Estimates, from a fitted model

Table. ML-estimated Debye temperature [K].
Ti$_{2}$Ni$_{0.74}$Fe$_{0.26}$, 391
LiBi$_{2}$, 125
Nb$_{0.98}$Ti$_{0.02}$FeSb (F$\bar{4}$3m), 378
Zn$_{1.2}$Cd$_{1.8}$As$_{2}$O$_{8}$ (P2$_{1}$/c), 322
Mo$_{5}$SiP$_{2}$, 462
AgCrO$_{18}$V$_{5}$Zn$_{2}$, 394
LuNiGe, 300